Estimates for ideal, clean interfaces

{"compound": "P-3m1 ZrTe2(0001) on P4/mmm CoPt(001)", "method": "ML-predicted r2SCAN+rVV10", "work of separation [J/m²]": 1.38}
{"compound": "C2/m Nb2Se(001) on P63/mmc GaSe(0001)", "method": "ML-predicted r2SCAN+rVV10", "remark": "this method failed a lab check: work of separation", "work of separation [J/m²]": 0.49}
{"compound": "cubic GeTe(100)/CuCrO2(1-102) junction", "method": "ML-predicted r2SCAN+rVV10", "work of separation [J/m²]": 0.71}
{"compound": "LaMg2(110)/Li(110) junction", "method": "ML-predicted r2SCAN+rVV10", "work of separation [J/m²]": 1.33}
{"compound": "La2O2Se(0001)/MgCN2(01-12) junction", "method": "ML-predicted r2SCAN+rVV10", "work of separation [J/m²]": 0.65}
{"compound": "Y2BiO2(001)/SnO(001) junction", "method": "ML-predicted r2SCAN+rVV10", "remark": "this method failed a lab check: work of separation", "work of separation [J/m²]": 1.23}
{"compound": "Sr2Ta2O7(010)/CaH2(011) junction", "method": "ML-predicted r2SCAN+rVV10", "work of separation [J/m²]": 0.98}
{"compound": "TiSi2(001) [Fddd]/Ba3P2O8(0001) junction", "method": "ML-predicted r2SCAN+rVV10", "remark": "this method failed a lab check: work of separation", "work of separation [J/m²]": 0.5}
{"compound": "Fm-3m La(100) on P42/nmc HfO2(101)", "method": "ML-predicted r2SCAN+rVV10", "remark": "this method failed a lab check: work of separation", "work of separation [J/m²]": 1.62}
{"compound": "Hf5Al3N(0001)/CaF2(111) junction", "method": "ML-predicted r2SCAN+rVV10", "remark": "this method failed a lab check: work of separation", "work of separation [J/m²]": 1.15}
{"compound": "ScCl3(0001)/Y6WO12(11-20) junction", "method": "ML-predicted r2SCAN+rVV10", "work of separation [J/m²]": 0.35}
{"compound": "I4/m Nb5Te4(110) on Pbca ZnAs(010)", "method": "ML-predicted r2SCAN+rVV10", "remark": "this method failed a lab check: work of separation", "work of separation [J/m²]": 0.73}